The ML-estimated thermal conductivity of Br9Cs2Li2V equals 0.420 W/(m K). The ML-estimated thermal conductivity of BeP2Si (#122) equals 540 W/(m K). The ML-estimated thermal conductivity of Zr1.12Rh0.196Os0.784P0.9 (#216) equals 5.0 W/(m K). The ML-estimated thermal conductivity of BaCd2 equals 6.9 W/(m K). The ML-estimated thermal conductivity of As5Rb3Si2Zn2 equals 1.01 W/(m K). The ML-estimated thermal conductivity of F6LiNb0.1Ta0.9 (#148) equals 2.21 W/(m K). The ML-estimated thermal conductivity of AgS2Si equals 1.93 W/(m K). The ML-estimated thermal conductivity of Ag3K3P2 equals 0.90 W/(m K). The ML-estimated thermal conductivity of CrHMoO7Se equals 1.39 W/(m K).